Estimated by a model fitted to DFT

We ran ML-estimated r2SCAN+rVV10 on Pnma LaLuO₃ (001) on a Cmc2₁ BaZnF₄ (010) substrate and found that its work per unit area to separate the interface into two free surfaces is 1.1 J m⁻².
We ran ML-estimated r2SCAN+rVV10 on Fm3̄m Th (100) on a Fm3̄m Pt (111) substrate and found that its work per unit area to separate the interface into two free surfaces is 5.1 J m⁻².